Machine-learning estimates, not calculations

ML-predicted r²SCAN+rVV10 gives R-3m B13C2(0001) on Pm-3m VIr3(111) a work of interfacial separation of 5.76 J/m^2. ML-predicted r²SCAN+rVV10 predicts that WSi₂(001) (I4/mmm)/Nb₃Si(100) (P4₂/n) has a work of interfacial separation of 4.16 J/m^2. ML-predicted r²SCAN+rVV10 gives Co₂MnSn(100) (Fm3̄m)/V₃Sn(110) (Pm3̄n) a work of interfacial separation of 5.34 J/m^2. ML-predicted r²SCAN+rVV10 gives P63/mmc WSe2(0001) on R-3m KLaO2(0001) a work of interfacial separation of 0.23 J/m^2. ML-predicted r²SCAN+rVV10 predicts that C2/m Pt3Si(10-1) on R-3c FeBO3(10-11) (remark: this method failed a lab check: work of separation) has a work of interfacial separation of 1.29 J/m^2. ML-predicted r²SCAN+rVV10 gives Nb(110) (Im3̄m)/K₂MgH₄(001) (I4/mmm) (remark: this method failed a lab check: work of separation) a work of interfacial separation of 0.55 J/m^2. ML-predicted r²SCAN+rVV10 predicts that ZnTe(111)B (F4̄3m)/CdSe(111)A (F4̄3m) has a work of interfacial separation of 1.47 J/m^2. ML-predicted r²SCAN+rVV10 predicts that P6/mmm HfB2(10-11) on P4/mmm TaRu(101) has a work of interfacial separation of 5.19 J/m^2. ML-predicted r²SCAN+rVV10 gives CaSnO₃(100) (Pnma)/LaAlO₃(112̄0) (R3̄c) a work of interfacial separation of 3.72 J/m^2. ML-predicted r²SCAN+rVV10 predicts that MoP(101̄0) (P6̄m2)/ScAl₃(100) (Pm3̄m) has a work of interfacial separation of 2.69 J/m^2. ML-predicted r²SCAN+rVV10 gives Au(110) (Fm3̄m)/NbO(100) (Pm3̄m) a work of interfacial separation of 3.28 J/m^2. ML-predicted r²SCAN+rVV10 predicts that Sr(001) in contact with C-terminated Ti₃AlC(111) (remark: this method has passed no lab check, and failed one on pairs that react) has a work of separation (WoS) of 2.19 J/m^2. ML-predicted r²SCAN+rVV10 gives P42/mnm CoGa3(001) on Fd-3m Ti2C(100) a work of interfacial separation of 3.15 J/m^2. ML-predicted r²SCAN+rVV10 predicts that Ca(001) in contact with polar orthorhombic hafnia-type HfO₂(110) (remark: this method failed a lab check: a work of adhesion's change between two substrates) has a work of separation (WoS) of 1.55 J/m^2. ML-predicted r²SCAN+rVV10 gives Tl(101̄0) (P6₃/mmc)/Si₃Ge(110) (P4̄m2) [diamond structure (100)] (remark: this method failed a lab check: work of separation) a work of interfacial separation of 1.28 J/m^2. ML-predicted r²SCAN+rVV10 predicts that TiN(001) in contact with VN(110) (remark: this method has passed no lab check, and failed one on pairs that react) has a work of separation (WoS) of 2.4 J/m^2. ML-predicted r²SCAN+rVV10 gives Pt(111) (Fm3̄m)/BiOBr(001) (P4/nmm) (remark: this method failed a lab check: work of separation) a work of interfacial separation of 0.48 J/m^2. ML-predicted r²SCAN+rVV10 gives BaSnO₃(100) (Pm3̄m)/Cu₂CdSiTe₄(001) (I4̄2m) a work of interfacial separation of 0.97 J/m^2. ML-predicted r²SCAN+rVV10 gives P63/mmc Al5C3N(0001) on P63mc PbI2(0001) a work of interfacial separation of 0.25 J/m^2. ML-predicted r²SCAN+rVV10 gives Pnma MoGe2(100) on I4/mmm Y2BiO2(001) a work of interfacial separation of 2.51 J/m^2. ML-predicted r²SCAN+rVV10 predicts that Rh(001) in contact with β-gallia-type Ga₂O₃(010) (remark: this method failed a lab check: a work of adhesion's change between two substrates) has a work of separation (WoS) of 2.23 J/m^2. ML-predicted r²SCAN+rVV10 predicts that Fm-3m Cu(110) on I-42m Cu2ZnGeSe4(001) (remark: this method failed a lab check: work of separation) has a work of interfacial separation of 1.48 J/m^2. ML-predicted r²SCAN+rVV10 predicts that Pt₂Ge(101̄0) (P6̄2m)/HoS(100) (Fm3̄m) has a work of interfacial separation of 2.15 J/m^2. ML-predicted r²SCAN+rVV10 predicts that Fm-3m ScS(100) on Pm-3m ScPd3(100) has a work of interfacial separation of 2.32 J/m^2.